ML estimates for known or invented materials (not calculations).

non-crystalline Ge14S86 by ML-r²SCAN+rVV10 (remark: a learned potential made the glass) => modulus of elasticity in tension 11 GPa
orthorhombic TlO2H(1 1 0) surface in Pmn21 by ML-r²SCAN+U => VBM depth below vacuum 6.5 eV
triclinic Sn30H37GeO6 in P1 by ML-r²SCAN+rVV10 => effective mass of electrons 1.3 m0
Hf2Ga/α-Ga2O3 (0001) interface by ML-r²SCAN with HSE06 band edges (remark: this method failed a lab check) => n-SBH -0.1 eV